Read every value below as a machine-learned estimate of what the stated method would give, not as a calculation or measurement. Some random noise has been added.

Based on ML-estimated HSE06 hybrid DFT, the binding energy (positive if they attract) (between neutral defects) for substitutional H on the O site adjacent to an interstitial Fe atom in ceria (ceric oxide) (#225) is estimated at 2.1 eV.
At the ML-estimated HSE06 hybrid DFT level, the interstitial trapping energy for a single Ta interstitial bound to a dopant-vacancy complex of composition N4V in diamond-cubic Ge (remark: all defects neutral) is about 3.73 eV.
Modelling the complex formed when an extra Na atom between lattice sites joins the Te4V cluster in diamond cubic Si (Fd-3m) (remark: all defects neutral) with ML-estimated HSE06 hybrid DFT, one finds that the interstitial-to-cluster binding energy is about 0.51 eV.
The ML-estimated r2SCAN meta-GGA value of the relaxed work of separation for the NiAl(110)-on-N-terminated tungsten carbide-structured TaN(10$\bar{1}$2) interface carrying C at an areal density of 13.2 nm^-2 (remark: not checked against measurements) is about 1.2 J/m2.
Estimated dopant segregation energy (positive if the dopant prefers the semiconductor interior to every interface site) for an interstitial S atom at the boundary between Ge(110) and a film of NiSi$_2$ (remark: an idealized interface) (ML-estimated r2SCAN meta-GGA): -0.5 eV.
Going by ML-estimated HSE06 hybrid DFT, the interstitial-to-cluster binding energy for the Ag_i defect trapped by a monovacancy with two Te substituted in its first shell in diamond cubic Si (Fd-3m) (remark: all defects neutral) should be 3.1 eV.
At the ML-estimated HSE06 hybrid DFT level, the pair binding energy (energy of the isolated neutral defects minus that of the neutral pair) for substitutional P on the S site and an added Pd atom on top of the layer on neighbouring sites in 1L-MoS$_2$ is 2.28 eV.
The ML-estimated HSE06 hybrid DFT pair binding energy (neutral defects, isolated defects minus complex) for Na on Hf's site next to interstitial vanadium in HfSiO4 (I41/amd) is 9.5 eV.
Density functional theory with ML-estimated HSE06 hybrid DFT puts the neutral complex binding energy for an added Zn atom on top of the layer captured by a vacancy left by a missing Se atom in 1L-WSe$_2$ at about 2.7 eV.
